Estimated by a model fitted to DFT

{"formula": "Im-3m Nb(110) on Pm-3n Cr3Si(110)", "xc": "estimated r2SCAN+rVV10", "ideal work of separation (W_sep) [J m⁻²]": 5.3}